Estimates for ideal, clean interfaces

With ML-predicted r²SCAN+rVV10, we obtain for hexagonal ZrNi3(10-10) on top of tetragonal Sr3Ti2O7(001) (remark: this method failed a lab check: work of separation) an interface separation energy of 1.4 J/m².
Calculations on tetragonal Mo5Si3(100) on top of cubic ScN(100) with ML-predicted r²SCAN+rVV10 (remark: this method failed a lab check: work of separation) yield an interface separation energy of 2.2 J/m².
Calculations on hexagonal HfB2(0001) on top of trigonal Er2O2Se(0001) with ML-predicted r²SCAN+rVV10 (remark: this method failed a lab check: work of separation) yield an interface separation energy of 2.5 J/m².
With ML-predicted r²SCAN+rVV10, we obtain for cubic ScPt3(100) on top of cubic LaRu2(111) an interface separation energy of 3.4 J/m².
Calculations on cubic HoTl(100) on top of hexagonal Nb5N6(10-10) with ML-predicted r²SCAN+rVV10 yield an interface separation energy of 4.3 J/m².
With ML-predicted r²SCAN+rVV10, we obtain for cubic TiRu(100) on top of trigonal Te(10-10) (remark: this method failed a lab check: work of separation) an interface separation energy of 3.1 J/m².
Calculations on rhombohedral ZnPtF6(12-32) on top of rhombohedral Al2O3(0001) with ML-predicted r²SCAN+rVV10 yield an interface separation energy of 0.9 J/m².
With ML-predicted r²SCAN+rVV10, we obtain for hexagonal CuS(0001) on top of tetragonal ZnCN2(110) (remark: this method failed a lab check: work of separation) an interface separation energy of 0.6 J/m².
Calculations on Sb(0001) on MoSi2(110) (molybdenum disilicide structure) with ML-predicted r²SCAN+rVV10 (remark: this method has passed no lab check, and failed one on pairs that react) yield a work of interfacial separation per unit area of 1.3 J/m².
With ML-predicted r²SCAN+rVV10, we obtain for cubic LiBr(110) on top of orthorhombic Sb2Se3(101) an interface separation energy of 0.2 J/m².
With ML-predicted r²SCAN+rVV10, we obtain for monoclinic ZnWO4(010) on top of orthorhombic ScAlO3(100) an interface separation energy of 1.3 J/m².
With ML-predicted r²SCAN+rVV10, we obtain for hexagonal Hf(0001) on top of tetragonal Ga2AsP(112) [zincblende (110)] (remark: this method failed a lab check: work of separation) an interface separation energy of 2.9 J/m².
Calculations on tetragonal Hf2Si(211) on top of orthorhombic YSi(001) with ML-predicted r²SCAN+rVV10 yield an interface separation energy of 2.4 J/m².
With ML-predicted r²SCAN+rVV10, we obtain for monazite NdPO4(001) on top of trigonal BaMg2Bi2(10-11) an interface separation energy of 0.8 J/m².
Calculations on Pt3Sn(111) on top of WO2(100) (tugarinovite type) with ML-predicted r²SCAN+rVV10 (remark: this method has passed no lab check, and failed one on pairs that react) yield a work of interfacial separation per unit area of 1.9 J/m².
With ML-predicted r²SCAN+rVV10, we obtain for tetragonal NbAs(001) on top of tetragonal Mo3B2(100) an interface separation energy of 4.7 J/m².
With ML-predicted r²SCAN+rVV10, we obtain for MoSi2-type TaNi2(001) on top of hexagonal LiO(0001) (remark: this method failed a lab check: work of separation) an interface separation energy of 2.3 J/m².
Calculations on tetragonal Bi2OS2(001) on top of tetragonal CuInS2(110) with ML-predicted r²SCAN+rVV10 yield an interface separation energy of 0.4 J/m².
With ML-predicted r²SCAN+rVV10, we obtain for orthorhombic V3B4(001) on top of cubic BaF2(110) (remark: this method failed a lab check: work of separation) an interface separation energy of 0.9 J/m².
With ML-predicted r²SCAN+rVV10, we obtain for orthorhombic SrSn(010) on top of cubic TiRu(111) an interface separation energy of 2 J/m².
Calculations on tetragonal TiAl(110) on top of face-centered cubic Ni(110) with ML-predicted r²SCAN+rVV10 yield an interface separation energy of 4.4 J/m².
Calculations on P-31m Ta2N(0001) on P63/mmc Os(0001) with ML-predicted r²SCAN+rVV10 yield an interface separation energy of 6.5 J/m².
Calculations on pyrochlore Bi2Ir2O7(111) on top of bcc Li(110) with ML-predicted r²SCAN+rVV10 yield an interface separation energy of 3.3 J/m².
With ML-predicted r²SCAN+rVV10, we obtain for tetragonal W5Si3(100) on top of cubic PtAl(100) an interface separation energy of 3.1 J/m².